formula	space group	theory	electron effective mass m* [m_0]
AgMn2InSe4	I-42m	ML-r2SCAN+rVV10	0.211
RaCrF6 (radium chromium fluoride)	C2/m	ML-r2SCAN+U	18.6
BaY2Se4 (barium yttrium selenide)	Cmcm	ML-r2SCAN+rVV10	0.52
Nd7S6Cl9	P2/c	ML-r2SCAN+rVV10	1.98
Ra(SeH3)2(BH4)2	Cmm2	ML-r2SCAN+rVV10	0.88
Na4SiTe4	P-43m	ML-DFT-r2SCAN	0.59
Ba6Te5S	C2/m	ML-r2SCAN+rVV10	0.39
ZrTaNiAgBi2	Ima2	ML-DFT-r2SCAN	0.71
C11H20N2O2	Pc	ML-r2SCAN+rVV10	5.7
EuMg(CO3)2	R-3	ML-DFT-r2SCAN	1.21
Ca3Si9B36C	R3m	ML-DFT-r2SCAN	0.50
PbHf2O5	Cmcm	ML-HSE06 with spin-orbit coupling where it matters, over all directions	0.65
C12H26S2	P-1	ML-r2SCAN+rVV10	1.95
Hf-W-Co-Sn compound HfWCo2Sn2	P1	ML-DFT-r2SCAN	1.48
NiMoTeO6	P21212	ML-r2SCAN+U+rVV10	2.47
Rb3Br2Cl	P4/mmm	ML-r2SCAN+rVV10	0.40